## monolayer SnO on Pt(100)
ML-r2SCAN+rVV10 results
unrelaxed work of separation: 2.82 J/m²

## 1L ZrSe2 supported on Cu (110)
ML-r2SCAN+rVV10 results
unrelaxed work of separation: 1.13 J/m²

## 1L GaTe supported on Cd (0001)
ML-r2SCAN+rVV10 results
unrelaxed work of separation: 0.35 J/m²

## 1L MoS2 supported on PdTe2
ML-r2SCAN+rVV10 results
unrelaxed work of separation: 0.28 J/m²

## 1L ZrS3 supported on VN (100)
ML-r2SCAN+rVV10 results
unrelaxed work of separation: 0.71 J/m²

## 1L InSe supported on Pb (111)
ML-r2SCAN+rVV10 results
unrelaxed work of separation: 0.35 J/m²

## monolayer GeS on AuIn2(111)
ML-r2SCAN+rVV10 results
unrelaxed work of separation: 0.59 J/m²

## 1L MoTe2 supported on PtTe2
ML-r2SCAN+rVV10 results
unrelaxed work of separation: 0.28 J/m²

## monolayer h-BN on Sc(0001)
ML-r2SCAN+rVV10 results
unrelaxed work of separation: 1.52 J/m²

## 1L PtTe2 supported on Rh (100)
ML-r2SCAN+rVV10 results
unrelaxed work of separation: 2.18 J/m²

## monolayer WSSe (Se side down) on TiC(100)
ML-r2SCAN+rVV10 results
unrelaxed work of separation: 0.42 J/m²

## monolayer SnS on Bi(0001)
ML-r2SCAN+rVV10 results
unrelaxed work of separation: 0.38 J/m²

## 1L MoSi2N4 supported on As (01-12)
ML-r2SCAN+rVV10 results
unrelaxed work of separation: 0.32 J/m²

## 1L Bi2Te3 supported on TaC (100)
ML-r2SCAN+rVV10 results
unrelaxed work of separation: 0.67 J/m²

## 1L ZrSe3 supported on Sn (101)
ML-r2SCAN+rVV10 results
unrelaxed work of separation: 0.73 J/m²

## monolayer GaTe on RhTe2
ML-r2SCAN+rVV10 results
unrelaxed work of separation: 0.28 J/m²

## 1L MoTe2 supported on ZrSiTe
ML-r2SCAN+rVV10 results
unrelaxed work of separation: 0.29 J/m²

## 1L TiS3 supported on Ni (110)
ML-r2SCAN+rVV10 results
unrelaxed work of separation: 2.99 J/m²

## monolayer ZrS3 on Nb(100)
ML-r2SCAN+rVV10 results
unrelaxed work of separation: 6.47 J/m²

## 1L GaSe supported on NiSi2 (110)
ML-r2SCAN+rVV10 results
unrelaxed work of separation: 0.33 J/m²

## 1L PdSe2 supported on NiSi2 (111)
ML-r2SCAN+rVV10 results
unrelaxed work of separation: 1.84 J/m²

## 1L TiS3 supported on Pd (110)
ML-r2SCAN+rVV10 results
unrelaxed work of separation: 1.84 J/m²

## 1L MoSi2N4 supported on Pd (100)
ML-r2SCAN+rVV10 results
unrelaxed work of separation: 0.70 J/m²

## monolayer GaTe on Ru(0001)
ML-r2SCAN+rVV10 results
unrelaxed work of separation: 1.37 J/m²

## monolayer SnS2 on NbC(100)
ML-r2SCAN+rVV10 results
unrelaxed work of separation: 1.09 J/m²

## 1L arsenene supported on NbN (100)
ML-r2SCAN+rVV10 results
unrelaxed work of separation: 1.36 J/m²

## monolayer HfSe2 on NbN(100)
ML-r2SCAN+rVV10 results
unrelaxed work of separation: 1.27 J/m²

## 1L MoSSe (S side down) supported on Nb2CS2
ML-r2SCAN+rVV10 results
unrelaxed work of separation: 0.35 J/m²

## 1L GaSe supported on TiTe2
ML-r2SCAN+rVV10 results
unrelaxed work of separation: 0.25 J/m²

## monolayer h-BN on Pt(100)
ML-r2SCAN+rVV10 results
unrelaxed work of separation: 0.52 J/m²

## 1L BiOBr supported on Ca2N
ML-r2SCAN+rVV10 results
unrelaxed work of separation: 1.56 J/m²

## 1L Bi2Te3 supported on Sn (101)
ML-r2SCAN+rVV10 results
unrelaxed work of separation: 0.41 J/m²